# Predictions of a model fitted to DFT for known or invented materials

With ML-r2SCAN, we obtain for Y18Co4Ni2Bi3 (R-3m) an estimated band gap E_g of 0.00 eV.

With ML-r2SCAN, we obtain for SrFeAsO (Pm) an estimated band gap E_g of 0.19 eV.

Calculations on amorphous SiO2/HfO2 with an oxide layer of 50% Be and 50% Sr with ML-r2SCAN (remark: a learned potential made the glass; this method failed a lab check; the HfO2 is largely crystalline) yield a threshold voltage shift of -0.661 V.

Calculations on amorphous Zr26Ti50Hf24 with ML-r2SCAN (remark: a learned potential made the glass) yield a material density of 7.55 g/cm3.